Estimates, from a fitted model

# ML-estimated refractive index; ML-estimated shear modulus [GPa]; ML-estimated bulk modulus [GPa]; ML-estimated formation enthalpy [eV/atom]
Ba$_3$Ga$_2$Si$_3$O$_{11.52}$Se$_{0.48}$: 1.75 43.6 90 -3.06
V$_2$SrF$_{12}$ (vanadium strontium fluoride): 1.54 13.8 22 -3.04
TiAlAgS$_4$ (titanium aluminum silver sulfide): 2.83 24.8 62 -1.15
EuCdS$_2$ (europium cadmium sulfide): 2.57 27.1 56 -1.61
Cl$_2$CuGe$_2$H$_4$: 1.95 7.9 14 -0.31
HInO$_5$RbV (space group P4$_3$2$_1$2): 1.81 25.1 47 -2.04
Ag$_2$W$_3$S$_3$O$_{16}$ (space group C2): 2.01 22.0 42 -1.54
K$_2$MnCl$_2$O$_{10}$: 1.59 11.5 23 -0.81
Hg$_{0.94}$Cd$_{0.06}$I$_2$ (mercury cadmium iodide) (space group Cmc2$_1$): 2.43 5.9 13 -0.36
KAlH$_2$SiO$_5$: 1.55 34.5 53 -2.52
AlTl6Sn3F21: 1.63 12.4 26 -2.53
VAg3W2NCl17: 2.09 6.1 14 -0.85
KCrGe2O6: 1.82 46.1 90 -2.12
K2NaGaF6 (space group Fm-3m): 1.39 27.3 46 -3.13
ordered CdTe$_{0.75}$S$_{0.25}$: 2.66 15.2 47 -0.56
K$_3$ZnF$_5$ (potassium zinc fluoride): 1.39 18.6 37 -2.93
TbLuO3 (space group Pnma): 2.04 80 160 -3.87
Ca$_4$SbO$_5$: 2.01 53 90 -2.86
K$_6$Ni$_2$Ru$_4$SO$_{16}$ (space group Fd$\bar{3}$): 2.16 27.0 65 -1.62
K$_3$CsFeCl$_6$ (potassium cesium iron chloride) (space group R$\bar{3}$c): 1.59 9.1 19 -1.96
Rb$_{1.8}$Cs$_{0.2}$TeBr$_6$: 2.18 7.1 15 -1.17
dicobalt trioxide: 2.93 113 240 -1.27
Cs2CuHBr5: 1.83 5.2 12 -1.23
SrH$_2$N$_2$O$_7$: 1.58 12.8 31 -1.10